Formula, Symmetry, Theory, Predicted bandgap [eV]
ZrTe2PdPb, P4/mmm, ML-r²SCAN, 0.0